Estimates, from a fitted model

Columns: ML-estimated formation enthalpy per atom [eV/atom]; ML-estimated highest optical phonon frequency [cm⁻¹]; ML-estimated modulus of compression [GPa]
TeSO5 -1.28 1227 42.3
In4Co2NiO10 -1.64 662 183
Cs2KNdCl6 -2.48 268 17.6
Ba3Gd3ScSi3O15 -3.56 930 114
Cs6Mo11O36 -2.09 1012 26.4
Rb3TaF8 [P63mc] -3.35 576 23.8
Cr5Ge3 -0.12 300 118
MoBr2 -0.74 309 14.6
N3Tc2 -0.09 757 257
Ni7P4 -0.53 405 177
HoGe3IO7 -2.24 959 64
SrMg(GeO3)2 -2.59 890 99
Fe3P0.32S0.68 -0.25 459 143
NdP2 -1.21 397 76
In4Bi6Te6Se9 -0.38 177 37.7
Gd6MoO12 -3.46 758 142